Estimates, from a fitted model

Columns: ML-estimated energy gap [eV]; ML-estimated compression modulus [GPa]; ML-estimated volume per atom [Å³ per atom]
Ba3Zr2Zn2SbN5 1.05 80 18.9
Ir0.6633Br0.0067Se2 0.67 90 19.8
PbGe6Te10 0.62 28 31
ZnAu2SnO4 1.53 140 13.8
CsCeGeS4 (Pnma) 2.69 27 28
Eu3SO7 2.90 110 13.2
Fe0.4Mn1.6Mo3O8 1.33 140 11.3
Ba3.6Sr0.4TaInO8 4.00 110 16.2
Ca2BaSb2 (P-3m1) 1.72 30 38
Zn1.26Pd0.0005O0.7395 1.97 100 13.1
K3LuSb2 0.87 20 37
Sr2SmNbO6 3.86 130 14.4
IGdO 4.51 38 25
K2Sn(LiTe2)2 1.41 15 34
(O2)GeH5 5.90 11 10.6
Sr2SnAg2(SeO)2 1.52 59 20